At the ML-r²SCAN+rVV10 level, the (110) facet of UBiTe (P4/nmm) shows an electron work function of 3.9 eV.

At the ML-r2SCAN level, the (010) facet of Ti2YBaO6 (Pmn21) shows an electron work function of 2.4 eV.

At the ML-r²SCAN+rVV10 level, the (10-14) surface of Cr3TeSe2 (R-3m) shows an electron work function of 4.2 eV.

At the ML-r2SCAN level, the (221) facet of Sc2Te3Pt7 (Pm-3m) shows an electron work function of 4.4 eV.

At the ML-r2SCAN level, the (112) facet of GaCoV6 (Pmmm) shows an electron work function of 4.1 eV.

At the ML-r2SCAN level, the (0001) surface of Sc3Mg3CuGe2 (P-62m) shows an electron work function of 3.4 eV.

At the ML-r2SCAN level, the (01-18) surface of ThHf2C2 (R-3m) shows an electron work function of 2.9 eV.

At the ML-r2SCAN level, the (100) facet of Nb2Sm2O7 (Fd-3m) shows an electron work function of 2.8 eV.